Surrogate-model predictions

Within ML-estimated r²SCAN+rVV10, a β-KBiS₂ (112̄0)/rhombohedral RbErO₂ (0001) junction is found to have a work of separation W_sep of 0.26 J/m^2.
Within ML-estimated r²SCAN+rVV10, the Co-terminated CoSi (111)–Ni (001) interface (remark: this method has passed no lab check, and failed one on pairs that react) is found to have a work of separation W_sep of 4.03 J/m^2.
I4/mcm Hf2Si(001) on Fm-3m Na2Se(110) was studied in ML-estimated r²SCAN+rVV10 (remark: this method failed a lab check: work of separation), where its work of separation W_sep equals 1.36 J/m^2.
Within ML-estimated r²SCAN+rVV10, an AuCu3-type TmIn₃ (100)/hexagonal Re (0001) junction is found to have a work of separation W_sep of 3.27 J/m^2.
Within ML-estimated r²SCAN+rVV10, a hexagonal NiSb (101̄0)/cubic LaNi₂ (100) junction is found to have a work of separation W_sep of 2.49 J/m^2.
Within ML-estimated r²SCAN+rVV10, a cubic TiIr₃ (100)/hexagonal YB₂ (112̄0) junction is found to have a work of separation W_sep of 4.77 J/m^2.
a CaCu5-type YCo₅ (101̄0)/cubic ScAl₃ (111) junction was studied in ML-estimated r²SCAN+rVV10, where its work of separation W_sep equals 3.92 J/m^2.
a B2 TbMg (110)/bcc Ta (110) junction was studied in ML-estimated r²SCAN+rVV10, where its work of separation W_sep equals 2.79 J/m^2.
Within ML-estimated r²SCAN+rVV10, Cmcm SrSn(010) on P42/mnm MnO2(101) (remark: this method failed a lab check: work of separation) is found to have a work of separation W_sep of 2.04 J/m^2.
a fluorite-type PtIn₂ (110)/fluorite CaF₂ (110) junction was studied in ML-estimated r²SCAN+rVV10 (remark: this method failed a lab check: work of separation), where its work of separation W_sep equals 0.42 J/m^2.
Within ML-estimated r²SCAN+rVV10, an orthorhombic KO (110)/fluorite-type HgF₂ (100) junction is found to have a work of separation W_sep of 1.25 J/m^2.
a cubic Ir (100)/monoclinic Ni₃Sn₄ (001) junction was studied in ML-estimated r²SCAN+rVV10, where its work of separation W_sep equals 4.01 J/m^2.